Machine-learning estimates, not calculations

formula & case & functional & migration barrier [eV] \\
\hline
ZrO2 & diffusing In interstitials in charge state +1, tetragonal & ML-predicted HSE06 & 1.25 \\